Predictions of a model fitted to DFT for materials that may not exist (not simulated directly):

* InAs$_{0.0625}$P$_{0.9375}$/In$_{0.9375}$Ga$_{0.0625}$As heterojunction on a (001) In$_{0.96}$Ga$_{0.04}$P substrate: ML-HSE06 + spin-orbit coupling (remark: this method failed a lab check) hole barrier from the first layer into the second -0.54 eV